Estimates from a network trained on simulations for known or invented materials (not first-principles results)

| crystal | theory | remark | Ec − EF at the interface [eV] |
|---|---|---|---|
| Mo2N (001) (I41/amd) contact to AlN (11-20) (P63mc), fit 3 | ML-r2SCAN+rVV10 with HSE06 band edges | this method failed a lab check | 2.7 |
| ZrSi (001) (Cmcm) contact to GeO2 (100) (P42/mnm) | ML-r2SCAN+rVV10 with HSE06 band edges | this method failed a lab check | -0.1 |
| TiSi (110) (Pnma) contact to Bi2SiO5 (100) (Cmc21) | ML-r2SCAN+rVV10 with HSE06 band edges | this method failed a lab check | 1.1 |
| ZrSiSe (001) (P4/nmm) contact to AgAlO2 (10-10) (P63/mmc) | ML-r2SCAN+rVV10 with HSE06 band edges | this method failed a lab check | 1.1 |